formula & method & remark & ρ [g cm⁻³] \\
\hline
amorphous Ge15Te70Si13S2 & ML-r2SCAN+rVV10 & a learned potential made the glass & 4.97 \\
Hf0.51Y0.23Zr0.19Ti0.07O1.89 glass & ML-r2SCAN+rVV10 & a learned potential made the glass & 7.43 \\
silicon yttrium oxynitride glass (Y/(Si+Y) = 0.33, N/(N+O) = 0.56) & ML-r2SCAN+rVV10 & a learned potential made the glass & 3.76 \\
amorphous Zr82N18 oxide & ML-r2SCAN+rVV10 & a learned potential made the glass & 5.33 \\
zirconium aluminum scandium oxynitride glass (Al/(Zr+Al+Sc) = 0.13, Sc/(Zr+Al+Sc) = 0.06, N/(N+O) = 0.22) & ML-r2SCAN+rVV10 & a learned potential made the glass & 5.23 \\
aluminum silicon oxynitride glass (Si/(Al+Si) = 0.19, N/(N+O) = 0.18) & ML-r2SCAN+rVV10 & a learned potential made the glass & 3.05 \\
lanthanum barium boron oxynitride glass (Ba/(La+Ba+B) = 0.2, B/(La+Ba+B) = 0.19, N/(N+O) = 0.34) & ML-r2SCAN+rVV10 & a learned potential made the glass & 5.65 \\
lanthanum lutetium oxynitride glass (Lu/(La+Lu) = 0.5, N/(N+O) = 0.24) & ML-r2SCAN+rVV10 & a learned potential made the glass & 7.62 \\
Zn0.68Ga0.22Si0.1O1.21 glass & ML-r2SCAN+rVV10 & a learned potential made the glass & 5.04 \\
silicon calcium boron oxynitride glass (Ca/(Si+Ca+B) = 0.2, B/(Si+Ca+B) = 0.12, N/(N+O) = 0.81) & ML-r2SCAN+rVV10 & a learned potential made the glass & 2.85 \\
amorphous N62Ti19Al11Pr8 oxide & ML-r2SCAN+rVV10 & a learned potential made the glass & 3.69 \\
non-crystalline W0.66Pt0.18Co0.11B0.05 & ML-r²SCAN & a learned potential made the glass & 16.65 \\
amorphous Fe66Co20P14 & ML-r²SCAN & a learned potential made the glass & 7.51 \\
non-crystalline Co0.66B0.2Mo0.14 & ML-r²SCAN & a learned potential made the glass & 8.70 \\
Te0.6Sb0.31Ge0.09 glass & ML-r2SCAN+rVV10 & a learned potential made the glass & 5.78 \\
amorphous Si84Ba10Zr6 oxynitride with 51% N & ML-r2SCAN+rVV10 & a learned potential made the glass & 3.29 \\
Ti0.57W0.43O2.43 glass & ML-r2SCAN+rVV10 & a learned potential made the glass & 4.89 \\
lutetium silicon oxynitride glass (Si/(Lu+Si) = 0.3, N/(N+O) = 0.5) & ML-r2SCAN+rVV10 & a learned potential made the glass & 7.88 \\
W0.54In0.46Ox glass & ML-r2SCAN+rVV10 & a learned potential made the glass & 6.38 \\
Si0.65Ti0.19K0.16O1.76 glass & ML-r2SCAN+rVV10 & a learned potential made the glass & 2.41 \\
Y0.4Lu0.37Si0.23O1.61 glass & ML-r2SCAN+rVV10 & a learned potential made the glass & 6.18 \\
amorphous Mo39B61 & ML-r²SCAN & a learned potential made the glass & 7.54 \\
non-crystalline Ti0.81Cu0.19 & ML-r²SCAN & a learned potential made the glass & 5.21 \\
La0.64W0.3P0.06O2.01 glass & ML-r2SCAN+rVV10 & a learned potential made the glass & 6.27 \\
Se0.76As0.17Ga0.07 glass & ML-r2SCAN+rVV10 & a learned potential made the glass & 4.39 \\
non-crystalline Fe0.45Co0.34Ba0.14Al0.07 & ML-r²SCAN & a learned potential made the glass & 6.45 \\
phosphorus scandium oxynitride glass (Sc/(P+Sc) = 0.28, N/(N+O) = 0.35) & ML-r2SCAN+rVV10 & a learned potential made the glass & 3.00 \\
amorphous Ge30Mg9Se24S37 & ML-r2SCAN+rVV10 & a learned potential made the glass & 3.45 \\
amorphous Sb13In68Hf19 & ML-r2SCAN+rVV10 & a learned potential made the glass & 8.14 \\
amorphous In8Se92 & ML-r2SCAN+rVV10 & a learned potential made the glass & 4.47 \\
amorphous Zn48In34Si10Mg8 oxide & ML-r2SCAN+rVV10 & a learned potential made the glass & 5.60 \\
amorphous Ga48Zn34In18 oxide & ML-r2SCAN+rVV10 & a learned potential made the glass & 5.64 \\